Estimated by a model fitted to DFT

ML-r2SCAN+rVV10 gives P63/mmc Pt2Si3(0001) on I41/a SrWO4(112) (remark: this method failed a lab check: work of separation) a work of separation W_sep of 0.85 J/m².
ML-r2SCAN+rVV10 predicts that the interface between Ni (111) and fluorite-type PbF2 (111) (remark: this method failed a lab check: a work of adhesion's change between two substrates) has a work of separation W_sep of 0.84 J/m².
ML-r2SCAN+rVV10 gives cubic TaN (100) with a NiGe (001) overlayer a work of separation W_sep of 1.91 J/m².
ML-r2SCAN+rVV10 gives Ni3Se2 (10-11) with a NiMnSb (100) overlayer a work of separation W_sep of 2.21 J/m².